At the ML-r²SCAN level, YTiNi (Imma) shows a reflectivity at 450 nm of 51.1 %.